Estimates, from a fitted model

# ML-estimated total thermal conductivity [W/mK]
AgNbO₇S₂ | 1.4
Cr2K3S12Sb3 | 1.0
CsF₅Si | 1.1
AlNiSn (F-43m) | 79
CuZnSe2 | 14
Br₄HV | 1.5
Ag₂Se₀.₅Te₀.₅ | 0.24
Ba₂Dy₂MgO₁₄Si₄ | 1.9
LuNaSe₂ | 2.9
CaCd₂EuSi₄ | 4.8
GdS₂Tl | 1.2
NOS₂Sm₃ | 2.3
Dy3Al15Ti5O37 | 3.2
Nb₄S₈Y | 3.2
Nd2In3Ag3S9 | 0.78
GaKTe₂ | 1.3
F₂GeIn₂O₄ | 5.7